ML-RPBE predicts that the (001) surface of Ge$_{2}$S (C2/m) has a ΔE_H (RPBE) of 0.38 eV.
ML-RPBE predicts that the (10-10) surface of Hf$_{5}$VAs$_{6}$ (P-3m1) has a ΔE_C (RPBE) of 2.53 eV.
ML-r²SCAN predicts that the (11-21) surface of ZrPaGe (P-62m) has a meta-GGA (r2SCAN) adsorption energy for *H of -1.24 eV.
an ML model of the study of adsorption in HSE06+D4 (starting from r2SCAN's structures) gives the (100) surface of VC (Fm-3m) an adsorption energy of hydrogen from HSE06 with the D4 dispersion correction of -0.08 eV.
ML-r²SCAN predicts that the (110) surface of Ca$_{4}$P (Pm-3m) has a meta-GGA (r2SCAN) adsorption energy for *F of -3.42 eV.
ML-r²SCAN gives the (0001) surface of Ba3MnN3 (P63/m) a meta-GGA (r2SCAN) adsorption energy for *C of 3.06 eV.
ML-RPBE gives the (11-20) surface of PdNi$_{3}$Mg$_{2}$ (P6$_{3}$/mmc) a RPBE adsorption energy of CO of -1.76 eV.
ML-r²SCAN predicts that the (11-20) surface of Zr$_{3}$Ni$_{8}$In (R3m) has an energy of adsorption of NH$_{3}$ (r²SCAN meta-GGA) of -1.27 eV.